| Formula | Space group | Functional | Mean atomic volume [Å³/atom] |
|---|---|---|---|
| IrPd3 | Cmcm | ML-DFT (r2SCAN) | 14.7 |